Task: estimate the ML-HSE06 hybrid DFT result for monoclinic Sc(SnH₃ON)₂(HSnO₂)₃ (P2, monoclinic).
Answer: estimated energy gap 3.22 eV

Q: What does ML-r²SCAN with HSE06 band edges give for a Cr-for-Ga substitution (CrGa) in cubic Ga₃InAs₄ (P4̄3m, cubic) (remark: further charges may be stable)?
A: The (−/0) thermodynamic transition level above the valence band edge is 0.65 eV.

Q: What does ML-r2SCAN meta-GGA give for amorphous SiO₂/HfO₂ with a mixed-oxide dipole layer (75% In, 25% Ba) (remark: a learned potential made the glass; this method failed a lab check; the HfO2 is largely crystalline)?
A: The ΔVt is -0.603 V.

Q: What does ML-r²SCAN with HSE06 band edges give for LaRh2 on AlAs(110) (remark: this method failed a lab check)?
A: The Ec − EF at the interface is 0.80 eV.

Q: What does ML-HSE06 hybrid DFT give for tetragonal CaZn₂MnF₈ (I4̄, tetragonal)?
A: The ion-clamped dielectric constant is 2.30.

Q: What does ML-r2SCAN meta-GGA give for the (10-10) surface of Ba2UIn6 (P-3m1)?
A: The electron work function is 2.77 eV.

Task: estimate the ML-r²SCAN+rVV10 result for tetragonal CaRhB (P4/nmm, tetragonal).
Answer: estimated energy gap 0.00 eV

Task: estimate the ML-DD-RSH-CAM result for a Cl-for-O substitution (ClO) in warwickite MgScO(BO₃) (remark: further charges may be stable).
Answer: (−/0) thermodynamic transition level above the valence band edge 7.23 eV

Task: estimate the ML-RPBE result for a (101)-oriented orthorhombic Tb₂Pt₃GaSi₄ surface (Ibam, orthorhombic).
Answer: RPBE-calculated hydrogen adsorption energy ΔE_H* -0.24 eV

Task: estimate the ML-HSE06 with spin–orbit coupling result for the interface of GaSb with InₓAl₁₋ₓAs (x = 0.0625), pseudomorphic on GaAs₀.₄₃₇₅Sb₀.₅₆₂₅(110) (remark: this method failed a lab check).
Answer: band offset VBM(GaSb) − VBM(In₀.₀₆₂₅Al₀.₉₃₇₅As) 1.29 eV

Q: What does ML-r²SCAN+rVV10 give for 2L-CrSiTe₃ (remark: this method failed a lab check)?
A: The separation energy per unit area is 0.274 J/m^2.

Task: estimate the ML-r2SCAN meta-GGA result for triclinic Na₂La₄Si₈PN₁₇ (P1, triclinic).
Answer: clamped-ion permittivity ε∞ computed with the r2SCAN functional 5.01